Approximate values from a learned model for materials that may not exist (not calculations).

Q: What does ML-r2SCAN give for SnAuLa2 in #11?
A: The resistivity scaling figure of merit ρλ for the best axis is 21.7 ×10⁻¹⁶ Ω m².